Predictions of a model fitted to DFT:

TiSc2CaS6 (R3) by ML-r2SCAN -> elastic tensor component C13 54 GPa